{"compound": "amorphous As33Te67", "method": "ML-r²SCAN+D3", "remark": "a learned potential made the glass", "predicted gap without tail states [eV]": 0.94}
{"compound": "In(101)/Bi2O3(010)", "method": "ML-r²SCAN+rVV10", "remark": "this method failed a lab check", "work of separation [J/m²]": 0.50}
{"compound": "1L SnS/PtTe2", "method": "ML-r²SCAN+rVV10 with HSE06 band edges", "remark": "this method failed a lab check", "electron barrier [eV]": 1.15}
{"compound": "RbSb(AsO4)2", "space_group": "P-3", "method": "ML-HSE06", "predicted band gap [eV]": 4.46}
{"compound": "BaCu2Co2", "space_group": "I4/mmm", "method": "ML-r²SCAN+rVV10", "formation energy [eV per atom]": 0.18}
{"compound": "Sr2IBrCl2", "space_group": "R3m", "method": "ML-r²SCAN+U+rVV10", "hole mass [m_e]": 1.91}
{"compound": "BaSb2O(AlO3)2", "space_group": "Pnma", "method": "ML-r²SCAN", "static dielectric constant": 8.8}
{"compound": "interface of Ga0.8125In0.1875As with Ga0.125Al0.875As, strained to GaAs (001)", "method": "ML-HSE06 + spin-orbit coupling", "remark": "this method failed a lab check", "hole barrier from the first layer into the second [eV]": 0.59}
{"compound": "Ni3AuInGa", "space_group": "P-6m2", "method": "ML-r²SCAN", "phonon-limited resistivity at 300 K [μΩ cm]": 9.4}
{"compound": "film of Bi2MgO6(101) (P42/mnm) on In6WO12(0001) (R-3)", "method": "ML-r²SCAN+rVV10 with HSE06 band edges", "valence offset (film less substrate) [eV]": -0.16}
{"compound": "amorphous Ge0.38Al0.27W0.18La0.17O1.96", "method": "ML-r²SCAN+rVV10", "remark": "a learned potential made the glass", "formation energy [eV/atom]": -2.52}
{"compound": "Ta3Nb14Cd6W9", "space_group": "Pmna", "method": "ML-r²SCAN", "predicted band gap [eV]": 0.00}
{"compound": "Ac2SiPtO7", "space_group": "Pm", "method": "ML-r²SCAN+rVV10", "predicted band gap [eV]": 1.23}
{"compound": "Ca2ZrSe4", "space_group": "P-1", "method": "ML-r²SCAN", "predicted band gap [eV]": 1.23}
{"compound": "amorphous silicon lanthanum aluminum oxynitride (Si0.53La0.32Al0.15O1.35N0.277)", "method": "ML-r²SCAN", "remark": "a learned potential made the glass", "static dielectric constant": 12.2}
{"compound": "K3La2ZrGa3O11", "space_group": "Cc", "method": "ML-r²SCAN", "electron effective mass [electron masses]": 0.54}
{"compound": "Li4Ag2Pb3Se6", "space_group": "P1", "method": "ML-HSE06 with spin-orbit coupling where it matters, averaged at 300 K, over all directions", "mean hole mass in HSE06 [mₑ]": 0.59}
{"compound": "KTcO4", "space_group": "I41/a", "system": "interstitial H, in the growth that favours it most", "method": "ML-r²SCAN with HSE06 band edges", "remark": "further charges may be stable", "formation energy with Fermi level in mid gap [eV]": 0.40}
{"compound": "spinel Mg2GeO4", "system": "magnesium vacancy diffusion, ion charge: 2, path: the easiest", "method": "ML-HSE06 on a learned potential's paths", "migration barrier [eV]": 0.77}
{"compound": "amorphous Ta0.47Zr0.32Hf0.21O2.23", "method": "ML-r²SCAN", "remark": "a learned potential made the glass", "static dielectric constant": 20.2}
{"compound": "KAlSe2", "space_group": "I-42d", "method": "ML-r²SCAN and r²SCAN+rVV10", "static dielectric constant": 8.3}
{"compound": "Ta(110) (Im-3m)/ZnV2O6(001) (C2/m) contact", "method": "ML-r²SCAN+rVV10 with HSE06 band edges", "remark": "this method failed a lab check", "electron barrier [eV]": 0.45}
{"compound": "film of SrCN2(01-12) (R-3m) on BaTiO3(100) (Amm2)", "method": "ML-r²SCAN+rVV10 with HSE06 band edges", "valence offset (film less substrate) [eV]": 1.07}
{"compound": "La3Au deposited on ZrO2", "method": "ML-r²SCAN", "remark": "a learned potential made the glass; this method failed a lab check", "effective work function [eV]": 3.57}
{"compound": "AgRhP2O7", "space_group": "C2", "method": "ML-r²SCAN", "bulk modulus [GPa]": 138}
{"compound": "Ba5NaSc7Ga4", "space_group": "Amm2", "method": "ML-r²SCAN", "shear modulus [GPa]": 14.2}
{"compound": "ScPt3(111) (Pm-3m)/Sr4As2O(001) (I4/mmm) contact", "method": "ML-r²SCAN+rVV10 with HSE06 band edges", "remark": "this method failed a lab check", "electron barrier [eV]": 0.44}
{"compound": "Rb7Cu6F13", "space_group": "Cmcm", "method": "ML-r²SCAN+U", "formation energy [eV per atom]": -2.20}
{"compound": "Nb7Cu3Pb4", "space_group": "P6/mmm", "system": "(0001) facet", "method": "ML-r²SCAN+U", "surface energy [J/m²]": 1.16}
{"compound": "CuMgWMoO8", "space_group": "P-1", "method": "ML-r²SCAN", "electronic permittivity": 4.93}
{"compound": "Sc3Hf5Pd8", "space_group": "Pm-3m", "method": "ML-r²SCAN", "predicted band gap [eV]": 0.00}
{"compound": "R-3m RbLuO2(10-14) on 4H SiC(11-20)", "method": "ML-r²SCAN+rVV10", "remark": "this method failed a lab check", "work of separation [J/m²]": 1.70}